- Mg2Ge(111) on a CuInSe2(101) substrate: ML-r2SCAN+rVV10 (remark: this method failed a lab check) work of interfacial separation 0.8 J/m2